# Machine-learning estimates for materials that may not exist (not simulated directly)

Q: What does ML-r2SCAN+rVV10 give for a-Si28.1Mg8.8K3.2O46.7N13.2 (remark: a learned potential made the glass)?
A: The Young's modulus is 93 GPa.

Q: What does ML-r2SCAN+rVV10 give for a-La18.9Si15.4Na4.2O61.4 (remark: a learned potential made the glass)?
A: The Young's modulus is 73 GPa.

Task: estimate the ML-r²SCAN result for Fe65Co5Zr3B27 glass (at.%) (remark: a learned potential made the glass; the modulus is about 15% above a fully relaxed glass's).
Answer: Young's modulus 190 GPa

Task: estimate the ML-r2SCAN+rVV10 result for a-Zr31.7Al6.5O38.9N22.9 (remark: a learned potential made the glass).
Answer: Young's modulus 151 GPa